The numbers that follow are not calculations or measurements: all are machine-learned estimates of what the specified method would give. Some random noise has been added.

The relaxed work of separation (cost per unit area of detaching the film, with the impurity on the more favourable face) obtained with ML-predicted r2SCAN for a layer of Bi(0001) on a substrate of WO3(001) (monoclinic tungsten trioxide type) with 1.67 ML of Mn sandwiched between them (remark: not checked against measurements) is 0.1 J/m2.
Turning to the NiAl(110)/WSi2(001) (molybdenum disilicide type) boundary decorated with Al at a dose of 8.5e14 cm^-2 (remark: this method has passed no lab check, and failed one on pairs that react), the ML-predicted r²SCAN+rVV10 relaxed work of separation (cost per unit area of detaching the film, with the impurity on the more favourable face) amounts to about 3.1 J/m2.
The ML-predicted r2SCAN data give the separation energy per unit area (after relaxation, impurity kept on the side that minimizes the energy) for the Sn(100)/Ti-ended Ti2GaC(0001) (211 MAX type) stack with 7.2 atoms/nm² of Cl between the layers (remark: not checked against measurements) as about 0.11 J/m2.
The relaxed separation work that ML-predicted r2SCAN assigns to Ga2O3(010) (β-gallia structure) covered first with O at an areal density of 8.7 nm^-2 and then with Rh(111) (remark: not checked against measurements) is about 0.56 J/m2.
For the relaxed separation energy per unit area for Pt(111) on Ga-ended Ti2GaC(0001) (211 MAX type) with 3.5 atoms/nm² of Si between them (remark: this method has passed no lab check, and failed one on pairs that react), the ML-predicted r²SCAN+rVV10 value is 3.30 J/m2.
Entry for Sb(0001) on Sr-ended SrMoO3(001) (cubic perovskite type) with 10.4 atoms of Mn per square nanometre between them (remark: not checked against measurements): ML-predicted r2SCAN relaxed separation work (lower of the values for leaving the impurity on the film or on the substrate) = about 0.88 J/m2.
The value we adopt for the ML-predicted r2SCAN relaxed separation work of a film of Au(001) on RuSi(110) (caesium chloride type) with 8.4e14 Si atoms per square centimetre at the interface (remark: not checked against measurements) is about 1.86 J/m2.
The short answer is that the ML-predicted r2SCAN interfacial work of separation (both surfaces relaxed, impurity retained by the one that binds it more strongly) for an overlayer of TiAl(101) on TiSi-ended Ti5Si3(0001) (Mn5Si3 type) with 3.1 atoms of Cl per square nanometre at the buried interface (remark: not checked against measurements) is 0.8 J/m2.
For a layer of In(101) on a substrate of Al-ended LiAlO2(101) (γ-LiAlO2 type) with 3.6 atoms of P per square nanometre sandwiched between them (remark: this method failed a lab check: a work of adhesion's change between two substrates), we find the ML-predicted r²SCAN+rVV10 interfacial work of separation to be 1.2 J/m2.
We report the ML-predicted r²SCAN+rVV10 relaxed separation work for the In(101)/N-ended Ta2N(-12-11) (ε-Fe2N type) stack with B at a dose of 5.9e14 cm^-2 between the layers (remark: this method has passed no lab check, and failed one on pairs that react) as 1.86 J/m2.
Note on Sn(100) deposited over an amount of Cl equivalent to 2/3 ML on Ta-ended TaB2(0001) (aluminium diboride type) (remark: this method has passed no lab check, and failed one on pairs that react): relaxed work of separation with ML-predicted r²SCAN+rVV10 is about 0.34 J/m2.
For Ni(111) deposited over 10.1 atoms of H per square nanometre on VN(110) (rock salt type) (remark: this method has passed no lab check, and failed one on pairs that react), the film-substrate work of separation (including relaxation, with the impurity remaining on the surface where it is more stable) expected from ML-predicted r²SCAN+rVV10 is 2.54 J/m2.
Within ML-predicted r²SCAN+rVV10, the relaxed separation work (lower of the values for leaving the impurity on the film or on the substrate) for the Ir(111)/ZnTiO3(0001) (ilmenite type) junction incorporating O at 0.62 monolayer coverage (remark: this method failed a lab check: a work of adhesion's change between two substrates) comes to 0.77 J/m2.
ML-predicted r²SCAN+rVV10 separation energy per unit area (after relaxation, impurity kept on the side that minimizes the energy) for the Nb(110)/Ti-ended Ti2AlN(0001) (211 MAX type) stack with 6.5e14 H atoms per square centimetre between the layers (remark: this method has passed no lab check, and failed one on pairs that react): 3.9 J/m2.
